Estimates for ideal, clean interfaces

{"compound": "TiB(101)/Au(111)", "method": "surrogate r2SCAN+rVV10", "ideal work of separation [J m⁻²]": 4.09}
{"compound": "Sn(110)/CaMg₂N₂(0001)", "method": "surrogate r2SCAN+rVV10", "remark": "this method failed a lab check: work of separation", "ideal work of separation [J m⁻²]": 0.85}
{"compound": "Cu(111) on an Y₂SiO₅(001) substrate", "method": "surrogate r2SCAN+rVV10", "remark": "this method failed a lab check: a work of adhesion's change between two substrates", "ideal work of separation [J m⁻²]": 0.9}
{"compound": "YB₆(111)/NdS(100)", "method": "surrogate r2SCAN+rVV10", "ideal work of separation [J m⁻²]": 1.24}